Approximate values: calculated results with some random noise added.

Property: migration barrier (in all three dimensions); system: Pt-vacancy-assisted migration of Pt-site Nb in Pt (remark: The lowest form has the vacancy as far from the guest as the definition allows, so they may repel, and be kept together only by the definition); approximate r2SCAN value: about 2.30 eV.
Turning to interstitial Sn (Sn<sub>i</sub>) diffusion in hexagonal BN (P6<sub>3</sub>/mmc, q = 0, unpaired electrons: 2), the approximate r2SCAN migration barrier (within the (0 0 1) plane) amounts to 0.07 eV.
Using approximate HSE06, we find that the migration barrier (in all three dimensions) for Sn migration by the vacancy mechanism in Si (Fd-3m, diamond-cubic, on Si's site, paired with a vacancy of Si, charge 0) (remark: In r2SCAN, at the lowest form, the triplet lies only +0.04 eV from the closed shell before it relaxes, and it has a path only in the smaller cell) is 1.69 eV.
Modelling P migration by the interstitial mechanism in ZrSiO4 (I41/amd, zircon-type, charge +5) (remark: r2SCAN's barrier changed by -0.30 eV from the smaller supercell to the larger, so it may not be converged in the cell's size; In r2SCAN a form with the displaced host atom further from the guest, or the host further rearranged, lies up to 0.6 eV below the lowest compact form) with approximate r2SCAN, one finds that the migration barrier (along [0 0 1]) is about 1.48 eV.
The approximate r2SCAN prediction for the migration barrier (in all three dimensions) of Y-vacancy-assisted migration of Y-site B in bixbyite Y<sub>2</sub>O<sub>3</sub> (Ia-3, q = -3) is about 2.38 eV.
If approximate r2SCAN is used for W migration by the interstitial mechanism in Al2O3 (R-3c, corundum, charge +2, unpaired electrons: 2) (remark: 1 of the search's elastic bands or relaxations gave no result, which could hide a lower path), the resulting migration barrier (along [0 0 1]) is 3.6 eV.
In the case of interstitial Si (Si<sub>i</sub>) diffusion in tetragonal ZrO<sub>2</sub> (P4<sub>2</sub>/nmc, q = +4) (remark: The lowest form's or the saddle's largest moves, in the smaller cell and then in HSE06, add up to over 0.8 Å, so HSE06's value is less sure), the migration barrier (in all three dimensions) from approximate r2SCAN is about 2.38 eV.
Estimated migration barrier (in all three dimensions) for Cd-vacancy-assisted migration of Cd-site Mg in Cd1 Te1 (q = -2) (approximate r2SCAN): about 0.69 eV.
Note that the approximate HSE06 migration barrier (within the (0 0 1) plane) for Ni migration by the interstitial mechanism in BeO (P63mc, wurtzite, charge 0) is 0.7 eV.
System: interstitial Ag (Ag<sub>i</sub>) diffusion in tetragonal SrTiO<sub>3</sub> (I4/mcm, q = +1); functional: approximate r2SCAN; migration barrier (in all three dimensions): 1.29 eV.
Within the approximate r2SCAN approximation, the migration barrier (along [0 0 1]) for interstitial Al (Al<sub>i</sub>) diffusion in α-quartz SiO<sub>2</sub> (P3<sub>2</sub>21, q = +1) takes the value 1.58 eV.
The approximate r2SCAN result for the migration barrier (along [0 0 1]) of W migration by the interstitial mechanism in HfSiO4 (I41/amd, zircon-type, charge +6) is about 1.2 eV.
Q: What is the approximate r2SCAN migration barrier (along [0 0 1]) for interstitial Be (Be<sub>i</sub>) diffusion in rutile GeO<sub>2</sub> (P4<sub>2</sub>/mnm, q = +2)? A: about 0.5 eV.
If you need the migration barrier (in all three dimensions) for interstitial B (B<sub>i</sub>) diffusion in wurtzite BeO (P6<sub>3</sub>mc, q = +3) (remark: r2SCAN's barrier changed by +0.32 eV from the smaller supercell to the larger, so it may not be converged in the cell's size), approximate HSE06 gives 1.62 eV.
The approximate r2SCAN migration barrier (along [0 0 1]) for interstitial vanadium diffusion in zircon-type ZrSiO<sub>4</sub> (I4<sub>1</sub>/amd, q = +2, unpaired electrons: 3) is about 0.60 eV.
This section concerns interstitial Co (Co<sub>i</sub>) diffusion in diamond-cubic C (Fd-3m, q = +1, unpaired electrons: 2), whose migration barrier (in all three dimensions) in approximate HSE06 is 1.18 eV.
The entry for Ti migration by the interstitial mechanism in YF3 (Pnma, orthorhombic, charge +2, unpaired electrons: 2) records the approximate HSE06 migration barrier (along [0 1 0]) as about 1.27 eV.
Applied to interstitial Au (Au<sub>i</sub>) diffusion in anatase TiO<sub>2</sub> (I4<sub>1</sub>/amd, q = +3), approximate r2SCAN gives the migration barrier (in all three dimensions) as about 1.79 eV.
